formula; symmetry; case; method; result
Sc₈Mn₃In₄Hg₃Se₂₄; P-1, #2; -; ML-r2SCAN+rVV10; E_form -1.22 eV atom⁻¹
β-wolfram; -; Ti as a dilute alloying solute; ML-r²SCAN; solution enthalpy referenced to the pure solute element -0.39 eV